Machine-learning estimates, not calculations

According to ML-r²SCAN+rVV10, Pm-3m LuMg(110) on Pnnm CrB4(101) has a work of separation per unit area of 3.23 J m⁻².
At the ML-r²SCAN+rVV10 level, Fm-3m NdTe(100) on I4/mcm Mo5Si3(110) shows a work of separation per unit area of 1.93 J m⁻².
At the ML-r²SCAN+rVV10 level, a TbZn(100)/Ti(10$\bar{1}$0) stack shows a work of separation per unit area of 3.26 J m⁻².
According to ML-r²SCAN+rVV10, a MnAl(201)/Nb$_3$Pt(100) stack has a work of separation per unit area of 3.91 J m⁻².
According to ML-r²SCAN+rVV10, an orthorhombic CaSnO$_3$(010)/rhombohedral Al$_2$O$_3$(0001) stack has a work of separation per unit area of 2.36 J m⁻².
At the ML-r²SCAN+rVV10 level, an Ag(100)/Nb$_5$Se$_4$(110) stack shows a work of separation per unit area of 1.27 J m⁻².
According to ML-r²SCAN+rVV10, a PdAs$_2$(100)/CuAu(101) stack has a work of separation per unit area of 1.83 J m⁻².
According to ML-r²SCAN+rVV10, a SiTe$_2$(0001)/KCl(100) stack (remark: this method failed a lab check: work of separation) has a work of separation per unit area of 0.18 J m⁻².
According to ML-r²SCAN+rVV10, a Ni$_2$B(101)/MoSe$_2$(0001) stack (remark: this method failed a lab check: work of separation) has a work of separation per unit area of 1.07 J m⁻².
According to ML-r²SCAN+rVV10, Pnma TiSi(001) on Pm-3n Nb3Te(111) has a work of separation per unit area of 3.66 J m⁻².
According to ML-r²SCAN+rVV10, P-6m2 ZrTe(10-10) on P-3m1 MgO2H2(0001) (remark: this method failed a lab check: work of separation) has a work of separation per unit area of 0.29 J m⁻².
At the ML-r²SCAN+rVV10 level, a ZnAl$_2$O$_4$(100)/Ga$_2$AsP(001) [zincblende (100)] stack shows a work of separation per unit area of 2.1 J m⁻².
At the ML-r²SCAN+rVV10 level, a LaNi$_2$(100)/SrGd$_2$O$_4$(001) stack (remark: this method failed a lab check: work of separation) shows a work of separation per unit area of 1.36 J m⁻².
According to ML-r²SCAN+rVV10, a CuTe(001)/TiO(20$\bar{1}$) stack has a work of separation per unit area of 1.79 J m⁻².
According to ML-r²SCAN+rVV10, a Pt(111)/TiAlN$_2$(110) [rock salt (100)] stack has a work of separation per unit area of 3.13 J m⁻².
According to ML-r²SCAN+rVV10, P6/mmm ThNi2(10-10) on Pm-3m LiTl(100) has a work of separation per unit area of 2.22 J m⁻².
According to ML-r²SCAN+rVV10, an YGe(001)/Mo$_5$Si$_3$(101) stack has a work of separation per unit area of 2.91 J m⁻².
According to ML-r²SCAN+rVV10, a TiSi(001)/cubic ZrO$_2$(111) stack (remark: this method failed a lab check: work of separation) has a work of separation per unit area of 1.72 J m⁻².
According to ML-r²SCAN+rVV10, a RhTe(10$\bar{1}$1)/Pt(100) stack has a work of separation per unit area of 2.75 J m⁻².
According to ML-r²SCAN+rVV10, a LaPb$_3$(110)/InSe(0001) [P$\bar{6}$m2] stack (remark: this method failed a lab check: work of separation) has a work of separation per unit area of 0.53 J m⁻².
According to ML-r²SCAN+rVV10, a TaO$_2$(100)/Zr$_3$O(10$\bar{1}$1) stack has a work of separation per unit area of 2.31 J m⁻².
According to ML-r²SCAN+rVV10, a ZrMo$_2$(110)/BaPd(010) stack has a work of separation per unit area of 1.93 J m⁻².
According to ML-r²SCAN+rVV10, a NbIr(110)/HfB$_2$(0001) stack has a work of separation per unit area of 5.75 J m⁻².
According to ML-r²SCAN+rVV10, a PdSb$_2$(110)/cubic TaN(100) stack has a work of separation per unit area of 1.7 J m⁻².